YAg4P2 (101) (P4_2/mnm) was studied in ML-RPBE, where its E_ads(H) from RPBE equals -0.1 eV.
Within ML-r2SCAN, RhAg2Ga (011) (Pnma) is found to have an E_vac − EF of 4.3 eV.
Within ML-r²SCAN+rVV10 with HSE06 band edges, P63/mmc BaAgSb(0001) on I4/mmm Ba2HfS4(110) is found to have a valence band offset of BaAgSb with respect to Ba2HfS4 of 2.5 eV.
Within ML-r2SCAN, Gd3Mg2Al4Hg5Pt6 (P4/mmm) is found to have a K0 of 102 GPa.
LaAlV2O8 (P-3m1) was studied in ML-r2SCAN, where its me* equals 4 m_e.
Ba6Ta10Ga3Rh5 (I-43m) was studied in ML-r²SCAN+rVV10, where its predicted VBM–CBM gap equals 0.0 eV.
Ca6In8Sb9As3 (P-43m) was studied in ML-r²SCAN+rVV10 (remark: without LO-TO splitting), where its highest Γ-point phonon frequency equals 220 cm⁻¹.
Cs4Na2(O2)3 (Pbca) was studied in ML-HSE06+D3, where its formation enthalpy equals -1.0 eV per atom.